Surrogate-model predictions

We ran surrogate HSE06 hybrid DFT on the Re_Hf-Ta_Hf associate in polar orthorhombic hafnia [Pca21] (remark: shallow levels aren't counted) and found that its (3-/4-) level's depth below the conduction band minimum is 0.68 eV.
When Vac_C-mediated In_C diffusion in 4H-silicon carbide (3+ charge state) is calculated with ML-estimated r2SCAN meta-GGA, the migration barrier is 5.75 eV.